Approximate values from a learned model for known or invented materials (not calculations):

ML-r2SCAN meta-GGA gives Al<sub>5</sub>V<sub>2</sub>Zr (I4/mmm) a sound velocity v<sub>T</sub> (shear mode) of 4.38 km/s.
ML-r2SCAN meta-GGA predicts that Lu3Te2RhS8 (Fdd2) has a sound velocity v<sub>T</sub> (shear mode) of 2.03 km/s.
ML-r2SCAN meta-GGA predicts that Zr3Ge2Pd4RuPt (Immm) has a sound velocity v<sub>T</sub> (shear mode) of 2.70 km/s.
ML-r2SCAN meta-GGA gives AlCu<sub>4</sub>La<sub>2</sub>Nb<sub>3</sub> (P-4m2) a sound velocity v<sub>T</sub> (shear mode) of 2.04 km/s.
ML-r²SCAN+U predicts that CoRh5(PO4)6 (R3) has a sound velocity v<sub>T</sub> (shear mode) of 3.75 km/s.
ML-r2SCAN meta-GGA predicts that Al<sub>2</sub>BaGd<sub>2</sub>O<sub>7</sub> (I4/mmm) has a sound velocity v<sub>T</sub> (shear mode) of 3.85 km/s.
ML-r2SCAN meta-GGA predicts that AsBa<sub>2</sub>Ge (Fm-3m) has a sound velocity v<sub>T</sub> (shear mode) of 1.86 km/s.
ML-r2SCAN meta-GGA gives B<sub>26</sub>Ca<sub>2</sub>CrTi<sub>10</sub> (I4/mmm) a sound velocity v<sub>T</sub> (shear mode) of 6.56 km/s.
ML-r2SCAN meta-GGA gives ScIrTi (Cmcm) a sound velocity v<sub>T</sub> (shear mode) of 2.55 km/s.
ML-r²SCAN+rVV10 gives CsZnScSe3 (Cmcm) a sound velocity v<sub>T</sub> (shear mode) of 2.11 km/s.
ML-r2SCAN meta-GGA gives Ba<sub>5</sub>Nb<sub>2</sub>O<sub>11</sub> (C2/c) a sound velocity v<sub>T</sub> (shear mode) of 2.60 km/s.
ML-r2SCAN meta-GGA gives CuRhTm (I4/mmm) a sound velocity v<sub>T</sub> (shear mode) of 2.07 km/s.
ML-r2SCAN meta-GGA gives O<sub>9</sub>Si<sub>3</sub>TiTl<sub>2</sub> (P6<sub>3</sub>/m) a sound velocity v<sub>T</sub> (shear mode) of 2.93 km/s.
ML-r2SCAN meta-GGA gives BaRu9Ga3 (C2/m) a sound velocity v<sub>T</sub> (shear mode) of 2.64 km/s.
ML-r2SCAN meta-GGA gives Al<sub>10</sub>Ba<sub>3</sub>GeO<sub>20</sub> (C2/m) a sound velocity v<sub>T</sub> (shear mode) of 4.15 km/s.
ML-r2SCAN meta-GGA predicts that Ti6Nb3Al7Ge39 (Pmm2) has a sound velocity v<sub>T</sub> (shear mode) of 3.45 km/s.
ML-r²SCAN+U gives Ni2Mn3O8 (C2/m) a sound velocity v<sub>T</sub> (shear mode) of 3.91 km/s.
ML-r²SCAN+U predicts that FeO<sub>12</sub>P<sub>3</sub>SiSr (R3c) has a sound velocity v<sub>T</sub> (shear mode) of 4.04 km/s.
ML-r2SCAN meta-GGA gives Ba<sub>3</sub>In<sub>4</sub>Pt<sub>4</sub> (I-43m) a sound velocity v<sub>T</sub> (shear mode) of 1.60 km/s.
ML-r2SCAN meta-GGA gives BGa<sub>2</sub>In<sub>2</sub> (Immm) a sound velocity v<sub>T</sub> (shear mode) of 1.54 km/s.
ML-r2SCAN meta-GGA predicts that CCr<sub>2</sub>Mg (P6<sub>3</sub>/mmc) has a sound velocity v<sub>T</sub> (shear mode) of 4.39 km/s.
ML-r²SCAN+rVV10 gives PtRhS4 (P2/m) a sound velocity v<sub>T</sub> (shear mode) of 2.35 km/s.
ML-r²SCAN+rVV10 predicts that Co6SrSb2Te3 (C2/m) has a sound velocity v<sub>T</sub> (shear mode) of 2.22 km/s.
ML-r2SCAN meta-GGA predicts that Ca<sub>3</sub>MgZn<sub>8</sub> (R3m) has a sound velocity v<sub>T</sub> (shear mode) of 2.45 km/s.
ML-r2SCAN meta-GGA predicts that SrGaC2 (Cmcm) has a sound velocity v<sub>T</sub> (shear mode) of 3.50 km/s.
ML-r²SCAN+U gives Cu<sub>3</sub>Mo<sub>2</sub>O<sub>21</sub>Pd<sub>7</sub>Rh<sub>3</sub> (Cmm2) a sound velocity v<sub>T</sub> (shear mode) of 2.69 km/s.
ML-r2SCAN meta-GGA predicts that As<sub>2</sub>CoRu (Pmn2<sub>1</sub>) has a sound velocity v<sub>T</sub> (shear mode) of 3.14 km/s.
ML-r2SCAN meta-GGA gives Mn3Al2N (P4132) a sound velocity v<sub>T</sub> (shear mode) of 4.16 km/s.
ML-r²SCAN+U+rVV10 predicts that Ge2ReF8 (P-1) has a sound velocity v<sub>T</sub> (shear mode) of 1.51 km/s.
ML-r2SCAN meta-GGA gives Si2GeSb6P3Ir15 (P63/mcm) a sound velocity v<sub>T</sub> (shear mode) of 2.24 km/s.
ML-r²SCAN+U gives Ca2MnRh2S3O12 (P-1) a sound velocity v<sub>T</sub> (shear mode) of 3.01 km/s.
ML-r2SCAN meta-GGA predicts that Mn<sub>2</sub>PTi (Fm-3m) has a sound velocity v<sub>T</sub> (shear mode) of 4.02 km/s.